Read every value below as a machine-learned estimate of what the stated method would give, not as a calculation or measurement. Some random noise has been added.

If ML-estimated r2SCAN is used for the Pt_i defect sitting between the YGe film and the Si(001) surface (remark: an idealized interface), the resulting bulk-to-interface segregation energy is -2.4 eV.
In the case of F at a site normally held by Ge next to Sn occupying one Ge site in SiGe, ordered as zinc blende (the real alloy is random), the pair binding energy (neutral charge states, negative if unbound) from ML-estimated HSE06 is about 0.69 eV.
Property: interstitial binding energy (relative to the existing neutral cluster and a distant neutral interstitial, positive if bound); system: a single Hf interstitial attached to the C3V complex in silicon; ML-estimated HSE06 value: 6.02 eV.
Property: defect binding energy (pair and separate parts all uncharged, positive means bound); system: an interstitial O atom paired with the Nb_Ge substitutional defect at nearest-neighbour distance in SiGe, ordered as zinc blende (the real alloy is random); ML-estimated HSE06 value: about 2.1 eV.
Q: What is the ML-estimated HSE06 pair binding energy (energy of the isolated neutral defects minus that of the neutral pair) for a complex of substitutional Hf on the Ga site and the Al_Ga substitutional defect at nearest-neighbour separation in GaAs? A: about 0.8 eV.
For the neutral complex binding energy of the Nb_Si substitutional defect as a nearest neighbour of an extra Mn atom between lattice sites in HfSiO4 (I41/amd), ML-estimated HSE06 yields 0.8 eV.
Result for a defect pair in SnO2 (P42/mnm) with the N-on-O substitution next to C at an interstitial site (remark: all defects neutral), ML-estimated HSE06 level, defect-defect binding energy: 3.1 eV.
The interfacial work of separation (both surfaces relaxed, impurity retained by the one that binds it more strongly) that ML-estimated r2SCAN assigns to Pt(001)/rutile-type IrO2(100) with 1.3e15 Cl atoms per square centimetre between film and substrate (remark: not checked against measurements) is about 1.3 J/m2.
Density functional theory with ML-estimated r2SCAN puts the best-site segregation energy (interface minus semiconductor interior) for the Te-on-Ge substitution in the interfacial region of Zr2Si/Ge(001) (remark: an idealized interface) at about -2.82 eV.
The relaxed work of separation for Au(111) on TiSi(001) (FeB structure) with 6.4e14 F atoms per square centimetre between them (remark: not checked against measurements), according to ML-estimated r2SCAN, is about 0.6 J/m2.
For the binding energy (energy released when two neutral defects form a neutral pair) for bixbyite Y2O3 with the H_O substitutional defect sitting right next to P occupying one O site, the ML-estimated HSE06 value is 1.1 eV.
This section concerns the Ir(111)/Ti-ended Mn5Si3-type Ti5Si3(10-11) junction incorporating 9.0e14 F atoms per square centimetre (remark: not checked against measurements), whose work of separation after relaxation in ML-estimated r2SCAN is 1.5 J/m².
In ML-estimated r2SCAN, the dopant segregation energy (positive if the dopant prefers the semiconductor interior to every interface site) associated with Mo3Ge on Si(111) with the In-on-Si substitution at the interface (remark: an idealized interface) is -1.7 eV.
